Values estimated by a neural network for materials that may not exist (not simulated directly):

CsGdSeTe (P6_3mc, no. 186)
functional: ML-r²SCAN+rVV10 shifted to the HSE06 gap
index of refraction along c at a wavelength of 589 nm: 2.54

Li10N3I (P-6m2, no. 187)
functional: ML-r²SCAN shifted to the HSE06 gap
index of refraction along c at a wavelength of 589 nm: 2.26

K2GeSe3O12 (R-3m, no. 166)
functional: ML-r²SCAN shifted to the HSE06 gap
index of refraction along c at a wavelength of 589 nm: 1.80

Sr2CuAg3O5 (P6_3/m, no. 176)
functional: ML-r²SCAN shifted to the HSE06 gap
index of refraction along c at a wavelength of 589 nm: 2.52

Nb4H4CuN3O3 (Pnma, no. 62)
functional: ML-r²SCAN+rVV10 shifted to the HSE06 gap
index of refraction along c at a wavelength of 589 nm: 3.53

Ba6Bi2O11 (P42/mnm)
functional: ML-r²SCAN shifted to the HSE06 gap + SOC
index of refraction along c at a wavelength of 589 nm: 2.12

Sc2Ta2Ge3O12 (C2)
functional: ML-r²SCAN shifted to the HSE06 gap
index of refraction along c at a wavelength of 589 nm: 2.11

PbCeCl6 (R-3)
functional: ML-r²SCAN+rVV10 shifted to the HSE06 gap
index of refraction along c at a wavelength of 589 nm: 2.18